Estimated by a model fitted to DFT

According to ML-HSE06, an extra N atom between lattice sites next to a vacancy left by a missing O atom in monoclinic HfO2 (remark: shallow levels aren't counted) has a thermodynamic +3/+1 level above the valence band of 1.59 eV.